Surrogate-model predictions

{"compound": "sinoite (Si2N2O)", "system": "complex of a calcium-on-silicon substitution and a nitrogen-on-oxygen antisite defect", "method": "ML-HSE06 hybrid DFT", "remark": "shallow levels aren't counted", "transition level ε(0/+1) measured from the VBM [eV]": 1.33}
{"compound": "ZnTe", "space_group": "F-43m", "system": "O on Te's site next to P on Te's site", "method": "ML-estimated HSE06 hybrid DFT", "pair binding energy for neutral pair from neutral constituents (isolated defects minus complex) [eV]": 0.09}
{"compound": "zincblende BN", "space_group": "F-43m, No. 216", "system": "diffusion of the Li_B-V_B complex, net charge -5", "method": "ML-estimated r2SCAN meta-GGA", "migration barrier [eV]": 3.02}
{"compound": "3C-SiC", "space_group": "F-43m, No. 216", "system": "complex of a tin-on-carbon substitution and a nitrogen interstitial defect", "method": "ML-estimated HSE06 hybrid DFT", "pair binding energy for neutral pair from neutral constituents (isolated defects minus complex) [eV]": 0.06}
{"compound": "cubic In2O3", "system": "complex of a calcium-on-indium substitution and a native oxygen interstitial", "method": "ML-predicted HSE06 hybrid DFT", "pair binding energy for neutral pair from neutral constituents (isolated defects minus complex) [eV]": 1.51}
{"compound": "Si", "system": "complex of substitutional phosphorus and a sodium interstitial defect", "method": "ML-HSE06 hybrid DFT", "pair binding energy for Fermi level at the valence band maximum (isolated defects minus complex) [eV]": -0.54}
{"compound": "HfSiO4", "space_group": "I41/amd", "system": "Ta on Si's site next to interstitial Na", "method": "ML-predicted HSE06 hybrid DFT", "pair binding energy for Ta_Si^{+1} + Na_i^{+1} ⇌ (Ta_Si–Na_i)^{+2} (isolated defects minus complex) [eV]": -0.17}
{"compound": "ZnO", "system": "complex of a lanthanum-on-zinc substitution and a lithium interstitial defect", "method": "surrogate HSE06 hybrid DFT", "pair binding energy for neutral pair from neutral constituents (isolated defects minus complex) [eV]": -0.37}
{"compound": "wurtzite BeO", "space_group": "P63mc, No. 186", "system": "Re_i migration, triply positive", "method": "ML-predicted r2SCAN meta-GGA", "migration barrier [eV]": 2.18}
{"compound": "MgO", "system": "complex of a zirconium-on-magnesium substitution and an oxygen vacancy", "method": "ML-predicted HSE06 hybrid DFT", "remark": "shallow levels aren't counted", "transition level ε(+1/+2) measured from the VBM [eV]": 4.39}
{"compound": "bulk 2H-MoS2", "space_group": "P63/mmc, No. 194", "system": "Al_i migration, singly negative", "method": "estimated r2SCAN meta-GGA", "migration barrier [eV]": 1.2}
{"compound": "anatase TiO2", "space_group": "I41/amd, No. 141", "system": "complex of an arsenic-on-oxygen substitution and a silicon-on-titanium substitution", "method": "ML-estimated HSE06 hybrid DFT", "pair binding energy for Fermi level at the host's own trapped hole's level (isolated defects minus complex) [eV]": 0.95}
{"compound": "cubic Sc2O3", "space_group": "Ia-3, No. 206", "system": "complex of a scandium vacancy and a sodium interstitial defect", "method": "estimated HSE06 hybrid DFT", "remark": "shallow levels aren't counted", "transition level ε(-2/+1) measured from the VBM [eV]": 1.42}
{"compound": "Ge", "system": "complex of substitutional nitrogen and a sodium interstitial defect", "method": "estimated HSE06 hybrid DFT", "pair binding energy for N_Ge^{-1} + Na_i^{+1} ⇌ (N_Ge–Na_i)^{0} (isolated defects minus complex) [eV]": 0.91}
{"compound": "GaN", "system": "complex of a niobium-on-gallium substitution and a tin-on-gallium substitution", "method": "estimated HSE06 hybrid DFT", "remark": "shallow levels aren't counted", "transition level ε(+1/+2) measured down from the CBM [eV]": 0.98}
{"compound": "orthorhombic YF3", "space_group": "Pnma, No. 62", "system": "Au_i migration, singly negative", "method": "ML-predicted HSE06 hybrid DFT", "migration barrier [eV]": 0.99}
{"compound": "cubic diamond (C)", "system": "sodium–vacancy pair", "method": "ML-estimated HSE06 hybrid DFT", "pair binding energy for Na_C^{+1} + V_C^{0} ⇌ (Na_C–V_C)^{+1} (isolated defects minus complex) [eV]": 9.04}
{"compound": "ZrSiO4", "space_group": "I41/amd", "system": "interstitial Fe next to interstitial Mn", "method": "ML-estimated HSE06 hybrid DFT", "pair binding energy for Fe_i^{0} + Mn_i^{0} ⇌ (Fe_i–Mn_i)^{0} (isolated defects minus complex) [eV]": 0.63}
{"compound": "monoclinic HfO2", "space_group": "P21/c", "system": "Ag on Hf's site next to Be on Hf's site", "method": "ML-estimated HSE06 hybrid DFT", "remark": "shallow levels aren't counted", "transition level ε(0/+1) measured from the VBM [eV]": 0.53}
{"compound": "monoclinic ZrHfO4", "space_group": "Pc, No. 7", "system": "complex of an arsenic-on-hafnium substitution and a lanthanum-on-hafnium substitution, atomically ordered alloy", "method": "ML-predicted HSE06 hybrid DFT", "pair binding energy for Fermi level at the host's own trapped hole's level (isolated defects minus complex) [eV]": 0.42}
{"compound": "zincblende SiGe", "system": "complex of a carbon-on-silicon substitution and a calcium-on-silicon substitution, atomically ordered alloy", "method": "surrogate HSE06 hybrid DFT", "pair binding energy for C_Si^{0} + Ca_Si^{0} ⇌ (C_Si–Ca_Si)^{0} (isolated defects minus complex) [eV]": 0.6}
{"compound": "θ-Al2O3", "space_group": "C2/m", "system": "Mg on Al's site next to Te on O's site", "method": "ML-estimated HSE06 hybrid DFT", "pair binding energy for neutral pair from neutral constituents (isolated defects minus complex) [eV]": 2.29}
{"compound": "β-Si3N4", "space_group": "P63/m, No. 176", "system": "complex of a gallium-on-silicon substitution and a gallium-on-silicon substitution", "method": "ML-predicted HSE06 hybrid DFT", "pair binding energy for Ga_Si^{-1} + Ga_Si^{0} ⇌ (Ga_Si–Ga_Si)^{-1} (isolated defects minus complex) [eV]": 0.23}
{"compound": "cubic Cu2O", "space_group": "Pn-3m, No. 224", "system": "complex of a calcium-on-copper substitution and a sodium-on-copper substitution", "method": "ML-estimated HSE06 hybrid DFT", "pair binding energy for Ca_Cu^{+1} + Na_Cu^{0} ⇌ (Ca_Cu–Na_Cu)^{+1} (isolated defects minus complex) [eV]": 0.19}